Estimated by a model fitted to DFT

When orthorhombic CaSnO3(100)/cubic LiZnP(110) is calculated with ML-estimated r2SCAN+rVV10, the work per unit area to separate the interface into two free surfaces is 1.52 J/m^2.
When the Ta2Si(101)–Ba(110) interface is calculated with ML-estimated r2SCAN+rVV10 (remark: this method has passed no lab check, and failed one on pairs that react), the reversible work per unit area to separate the interface into two free surfaces is 1.73 J/m^2.
We ran ML-estimated r2SCAN+rVV10 on cubic CoGa(111)/orthorhombic SrY2O4(100) (remark: this method failed a lab check: work of separation) and found that its work per unit area to separate the interface into two free surfaces is 1.15 J/m^2.
We ran ML-estimated r2SCAN+rVV10 on orthorhombic MoP2(010)/orthorhombic SrSi6N8(110) (remark: this method failed a lab check: work of separation) and found that its work per unit area to separate the interface into two free surfaces is 1.7 J/m^2.